Estimates, from a fitted model

# ML-estimated bulk modulus [GPa]; ML-estimated thermal conductivity κ [W m⁻¹ K⁻¹]; ML-estimated formation enthalpy [eV/atom]
P21/c TbV4HS12 38.6, 1.62, -0.94
Ti$_{2}$IrSe 159, 5.8, -0.95
Ca3Ta6Si4O26 98, 2.62, -3.19
Si$_{0.3}$Zr$_{0.7}$Ir 243, 9.0, -0.97
CeRh$_{0.9}$Pt$_{0.1}$In$_{5}$ 82, 33.9, -0.53
B$_{0.3}$Al$_{0.7}$HO$_{2}$ 79, 3.34, -2.47
Ca$_{3}$As$_{14}$ 36.1, 1.72, -0.45
Ca$_{4}$Ta$_{2}$O$_{9}$ 127, 3.70, -3.37
SnH$_{2}$ 10.7, 7.4, 0.20
Bi$_{0.94}$Sb$_{0.06}$ 34.7, 8.4, 0.01
orthorhombic Ta$_{0.8}$W$_{0.2}$B (Cmcm) 314, 52, -0.76
tetragonal Er$_{2}$CdO$_{4}$ (I4$_{1}$/a) 142, 3.36, -3.17
Sr$_{2}$Cd$_{3}$H$_{10}$ 33.2, 1.92, -0.20
ZrCoP 188, 9.6, -1.19
cubic LaRh$_{4}$As$_{12}$ (Im-3) 129, 4.06, -0.56
K0.06Au0.94O 86, 3.64, -0.14
YbInO$_{3}$ 172, 8.7, -2.86
Mn$_{0.3}$Pb$_{0.7}$S$_{2}$ 43.6, 1.19, -0.44
NiH$_{2}$WO$_{5}$ 94, 2.82, -1.62
GaGe2HO6 79, 5.4, -1.89
TiTe12 25.7, 0.79, -0.15
Fe0.17ZrTe1.4Se0.6 39.4, 1.51, -1.09
SmZn$_{0.75}$Ni$_{0.25}$O$_{3}$ 167, 2.17, -2.68
MgO$_{4}$Te 154, 18.1, -1.88
Ti$_{0.6}$Pr$_{0.4}$C$_{0.91}$ 161, 16.3, -0.70
CeHf$_{6}$ 89, 13.5, -0.07
Se$_{0.99}$W$_{0.01}$O$_{2}$ 29.9, 2.60, -0.80
Bi0.24Sb1.76S3 31.0, 0.88, -0.28
K$_{6}$Bi$_{4}$O$_{9}$ 28.3, 1.44, -1.50
GaCuCl$_{2}$ 25.5, 1.50, -0.96
Lu3O17P2V3 132, 4.07, -2.99
P42/mnm Si0.75Ge0.25O2 290, 30.4, -2.78